Formula  Space group  Case  Method  Result
AgSbPuSe4  Imma  (110) surface  ML-DFT-r2SCAN  surface energy 0.31 J/m2
Mn3SnS6  P63/mcm  -  ML-DFT-HSE06  estimated energy band gap 0.00 eV